crystal, symmetry, method, remark, result
GaN channel with an a-Ho0.8Ge0.2O1.6 dielectric, -, ML-r2SCAN with hybrid band edges, a learned potential made the glass; this method failed a lab check; 4f levels left out, electron barrier 1.4 eV
SrCa2In2Ga4Pd6, "P4/nmm, no. 129", ML-PBEsol + spin-orbit coupling, -, phonon-limited resistivity at 300 K 27 μΩ cm